| compound | symmetry | case | theory | remark | result |
|---|---|---|---|---|---|
| tetragonal Mn8Ge | I4/mmm | Ge/Mn site exchange, charge: 0 | ML-r²SCAN | - | energy cost of swapping two nearby atoms 0.34 eV |
| SrZr2TeO8 | Cmmm | Sr on Zr's site, in the growth that favours it most | ML-r2SCAN with HSE06 band edges | further charges may be stable | energy of defect formation with the Fermi level at the gap centre 2.56 eV |
| cubic K2Pt (111)/cubic GaN (110) stack | - | - | ML-r2SCAN+rVV10 with HSE06 band edges | - | ΔEv (film relative to the substrate) 1.01 eV |
| monoclinic Mn5Si | C2/m | (11-1) facet | an ML model of the study of adsorption in HSE06+D4 (starting from r2SCAN's structures) | - | HSE06-D4 Ead of C 1.43 eV |